formula  space group  theory  formation energy from the elements [eV per atom]
hexagonal HfAsH  P6̄m2, #187  ML-r2SCAN meta-GGA  -0.90